Surrogate-model predictions

surrogate HSE06 run on polar orthorhombic HfO2, P_Hf-W_Hf complex (remark: shallow levels aren't counted) finished: thermodynamic -2/-3 level above the valence band = 5.06 eV